# Values estimated by a neural network for possibly hypothetical materials (not calculations)

Formula & Theory & Remark & Static relative permittivity \\
\hline
a-Hf$_{17.8}$Zn$_{11.5}$Zr$_{7.8}$O$_{62.8}$ & ML-DFT (r2SCAN) & a learned potential made the glass & 19.3 \\
a-Sc$_{30.3}$Ge$_{8.1}$O$_{61.6}$ & ML-DFT (r2SCAN) & a learned potential made the glass & 17.0 \\
amorphous Ga64Sn36 oxide & ML-DFT (r2SCAN) & a learned potential made the glass & 12.9 \\
a-Zr$_{25}$Si$_{8.3}$O$_{66.7}$ & ML-DFT (r2SCAN) & a learned potential made the glass & 17.3 \\
a-Si$_{20.7}$Zr$_{12.7}$O$_{66.7}$ & ML-DFT (r2SCAN) & a learned potential made the glass & 8.1 \\
a-Ta$_{21.4}$Hf$_{7.7}$B$_{1.9}$O$_{63.5}$N$_{5.5}$ & ML-DFT (r2SCAN) & a learned potential made the glass & 18.7 \\
a-Hf$_{16.8}$La$_{11.3}$Ta$_{6.2}$O$_{65.8}$ & ML-DFT (r2SCAN) & a learned potential made the glass & 21.1 \\
a-Si$_{21.3}$B$_{18.9}$O$_{37}$N$_{22.7}$ & ML-DFT (r2SCAN) & a learned potential made the glass & 4.68 \\
a-Si$_{23.6}$Hf$_{8.1}$B$_{2}$O$_{66.3}$ & ML-DFT (r2SCAN) & a learned potential made the glass & 5.75 \\
a-Zn$_{19.3}$Ga$_{18.4}$Ge$_{5.1}$O$_{57.2}$ & ML-DFT (r2SCAN) & a learned potential made the glass & 11.6 \\
a-Ba$_{21.3}$La$_{18.3}$Hf$_{3.9}$O$_{56.5}$ & ML-DFT (r2SCAN) & a learned potential made the glass & 20.3 \\
amorphous arsenic-selenium-sulfur (6 at.% As, 91 at.% Se and 3 at.% S) & ML-DFT (r2SCAN) & a learned potential made the glass & 8.4 \\